Output of a DFT surrogate for possibly hypothetical materials.

ML-r2SCAN+rVV10 gives K₂Na₂SeTe (space group I4mm) a predicted band-gap energy of 2.52 eV.
ML-r²SCAN predicts that Te-W-O glass (cation ratio Te:W = 81:19) (remark: a learned potential made the glass) has an ε(0) of 25.4.
ML-r2SCAN with hybrid band edges gives a-GeBeO₃ deposited on GaN (remark: a learned potential made the glass; this method failed a lab check) a ΔE_c (GeBeO₃ relative to GaN) of 1.68 eV.
ML-r²SCAN predicts that AgPd₂Ga₅O₈(OH)₂ (space group P2/m) has an elastic shear modulus of 60 GPa.
ML-r2SCAN+rVV10 gives 1L ZrS₃/ZrSiS a work of separation without relaxation of 0.31 J m⁻².
ML-r2SCAN on a learned potential's paths predicts that Tiᵢ migration in TiAl₁₂ (space group I4/m) (path: the easiest) has a diffusion barrier of 0.86 eV.
ML-r²SCAN predicts that amorphous B49Al36P15 (remark: a learned potential made the glass) has a formation energy per atom of -0.08 eV/atom.
ML-r2SCAN+rVV10 predicts that the (0001) AuBi surface (space group P6₃/mmc) has a work function Φ of 4.37 eV.